Neural-network predictions for real and hypothetical materials

ML-r²SCAN+rVV10 run on CaCuGeTe3 (space group P2_1/m) finished: C33 = 61 GPa
ML-r²SCAN run on NdIrMg2 (space group Cmcm) finished: C33 = 100 GPa
ML-r²SCAN run on PuZr3In2N2 (space group P3m1) finished: C33 = 212 GPa
ML-r²SCAN run on PtSrRh4Al2 (space group P4/mmm) finished: C33 = 191 GPa
ML-r²SCAN run on Hg4SeS3 (space group Pmn2_1) finished: C33 = 82 GPa
ML-r²SCAN run on MnGaIO6 (space group P-31c) finished: C33 = 149 GPa
ML-r²SCAN+U run on YScO3 (yttrium orthoscandate) (space group P6_3/mmc) finished: C33 = 261 GPa
ML-r²SCAN run on Zr4SnN3 (space group I4/mmm) finished: C33 = 325 GPa
ML-r²SCAN run on Sr3Fe7P2 (space group Cmmm) finished: C33 = 101 GPa
ML-r²SCAN run on Mn4AlV12Fe12Pd3 (space group P2/m) finished: C33 = 244 GPa
ML-r²SCAN run on BaTi2Au2 (space group I4/mmm) finished: C33 = 98 GPa
ML-r²SCAN run on Ti3W2MoB4 (space group Amm2) finished: C33 = 510 GPa
ML-r²SCAN run on CoNi3Pt4 (space group I4/mmm) finished: C33 = 317 GPa
ML-r²SCAN run on Nd3Mo4P2Pd6Pt6 (space group P4/mmm) finished: C33 = 266 GPa
ML-r²SCAN run on Zr2MnIn (space group P4/mmm) finished: C33 = 118 GPa
ML-r²SCAN run on Ca3Rh2Pd (space group P4/mmm) finished: C33 = 107 GPa